Estimates for ideal, clean interfaces

Formula; Functional; Remark; Work of separation [J m⁻²]
cubic Ir₂P (100)/orthorhombic Bi₂GeO₅ (100) stack; surrogate r2SCAN+rVV10; this method failed a lab check: work of separation; 2.02
Im-3m Ra(110) on P63/mmc K3Sb(0001); surrogate r2SCAN+rVV10; this method failed a lab check: work of separation; 0.28
cubic ZrC (100)/trigonal MgBr₂ (0001) stack; surrogate r2SCAN+rVV10; this method failed a lab check: work of separation; 0.36
orthorhombic ZrSi₂ (021)/hexagonal Sr (101̄0) stack; surrogate r2SCAN+rVV10; -; 1.94
rhombohedral AlF₃ (011̄2)/rhombohedral NaHF₂ (011̄2) stack; surrogate r2SCAN+rVV10; -; 1.06
tetragonal Pt₂Si (112)/hexagonal PdTe (101̄0) stack; surrogate r2SCAN+rVV10; -; 1.93
P-3m1 Tm2O2S(0001) on I4/mmm Sr2ZnN2(001); surrogate r2SCAN+rVV10; -; 0.96
hexagonal PtSn (101̄0)/tetragonal La₂O₂Te (101) stack; surrogate r2SCAN+rVV10; this method failed a lab check: work of separation; 0.8
tetragonal Zr₂Si (211)/cubic RuSi (100) stack; surrogate r2SCAN+rVV10; this method failed a lab check: work of separation; 4.07
tetragonal SrHBr (001)/cubic MgAl₂O₄ (100) stack; surrogate r2SCAN+rVV10; -; 0.79
hexagonal Co (0001)/hexagonal Sr (101̄1) stack; surrogate r2SCAN+rVV10; -; 2.23
I4/mcm TlInTe2(110) on P-3m1 MgBe2N2(10-11); surrogate r2SCAN+rVV10; -; 0.36